Crystal  Symmetry  Case  Method  Remark  Result
non-crystalline SiO2-Sc2O3-Al2O3 (22.5 mol% Sc2O3 and 9.9 mol% Al2O3, balance SiO2)  -  -  an ML model of a learned potential  -  specific mass 2.76 g/cm3
NaGd4Se2S3  R-3m  -  ML-r2SCAN  -  E_form -2.16 eV per atom
crystalline Ta3Ir on a-HfO2  -  -  ML-r2SCAN  a learned potential made the glass; this method failed a lab check  effective work function (EWF) 3.88 eV
strontium–diamond(111) interface  -  -  ML-r2SCAN  -  interfacial energy γ 3.20 J/m2
Eu3Tl2(2 0 1) slab  P4/mbm  -  ML-RPBE  -  DFT (RPBE) adsorption energy for O* -2.32 eV
Ni2Ge3  Pa-3  interchange of one Ge atom and one Ni atom, charge: 0  ML-r2SCAN  -  formation energy of a close antisite pair 2.05 eV
YGaN3  C2/c  native N interstitial  ML-DD-RSH-CAM  further charges may be stable  charge-state transition level (−1/0) referenced to the VBM 1.92 eV
R-3m cadmium cyanamide (11-20)/I4/mmm bismuth oxyselenide (101) stack, coincidence cell 3  -  -  ML-r2SCAN+rVV10  this method failed a lab check  work of separation 0.69 J/m2
InZr on a-ZrO2, with 4.5 interfacial O atoms per nm²  -  -  ML-r2SCAN  a learned potential made the glass; this method failed a lab check  effective work function (EWF) 3.74 eV
Al3V4Ag  I4/mmm  -  ML-r2SCAN  -  E_form -0.17 eV per atom
Ca2Al2Hf2O9  Pbcn  Mg on Al's site  ML-r2SCAN with HSE06 band edges  further charges may be stable  charge-state transition level (−1/0) referenced to the VBM 1.54 eV
CuSbCl2F3  R-3  -  ML-PBEsol+U  -  total (electronic + ionic) dielectric constant 14.9
non-crystalline Si0.86Y0.1Ti0.04O1.95  -  -  ML-r2SCAN+rVV10  a learned potential made the glass  Young's modulus 66 GPa
Ca2P2In3Ge  P1  -  ML-r2SCAN  -  plasma frequency ωp 3.05 eV
indium phosphide–Hg0.5Zn0.5S0.3125Se0.6875 heterointerface on InP(110)  -  -  ML-HSE06 + SOC  this method failed a lab check  ΔEc (Hg0.5Zn0.5S0.3125Se0.6875 relative to InP) -0.60 eV
Ba12Al5SeO20  P31m  T/K = 300  ML-r2SCAN  -  lattice thermal conductivity κl in the absence of isotopic disorder 0.95 W/m·K